{"formula": "Sc18TiNi6N4", "sg": "Cm", "xc": "ML-DFT (r2SCAN)", "Pugh ratio (K/G)": 2.24}
{"formula": "Na₄B₅C₅", "sg": "P4/mbm", "xc": "ML-DFT (r2SCAN)", "Pugh ratio (K/G)": 1.41}
{"formula": "SrNiPdIn₅", "sg": "Imm2", "xc": "ML-DFT (r2SCAN)", "Pugh ratio (K/G)": 2.04}
{"formula": "YTi₄TlZn₁₁", "sg": "C222₁", "xc": "ML-DFT (r2SCAN)", "Pugh ratio (K/G)": 1.72}
{"formula": "Zr₃CoIr₂Sn₃", "sg": "P6̄2m", "xc": "ML-DFT (r2SCAN)", "Pugh ratio (K/G)": 2.03}
{"formula": "Sc₃Ir₇Ga₂", "sg": "R3̄m", "xc": "ML-DFT (r2SCAN)", "Pugh ratio (K/G)": 2.49}
{"formula": "Au₆InGe₂", "sg": "C2/m", "xc": "ML-DFT (r2SCAN)", "Pugh ratio (K/G)": 6.11}
{"formula": "SrMg₆Ga₄", "sg": "P6̄m2", "xc": "ML-DFT (r2SCAN)", "Pugh ratio (K/G)": 1.56}
{"formula": "ZrScAl₂FeRh", "sg": "R3m", "xc": "ML-DFT (r2SCAN)", "Pugh ratio (K/G)": 1.92}
{"formula": "BaSrGe", "sg": "Pnma", "xc": "ML-DFT (r2SCAN)", "Pugh ratio (K/G)": 1.77}
{"formula": "Pd₆In₂C", "sg": "Fm3̄m", "xc": "ML-DFT (r2SCAN)", "Pugh ratio (K/G)": 4.75}
{"formula": "TiPdAu₆", "sg": "P4/mmm", "xc": "ML-DFT (r2SCAN)", "Pugh ratio (K/G)": 5.14}